Estimated by a model fitted to DFT

Crystal  Theory  Remark  Work of separation [J/m2]
cubic ScAs (100)/defect chalcopyrite ZnAl<sub>2</sub>Se<sub>4</sub> (100) interface  ML-estimated r2SCAN+rVV10  this method failed a lab check: work of separation  0.3
tetragonal Cu<sub>2</sub>ZnGeSe<sub>4</sub> (001)/chalcopyrite CuBS<sub>2</sub> (110) interface  ML-estimated r2SCAN+rVV10  -  0.4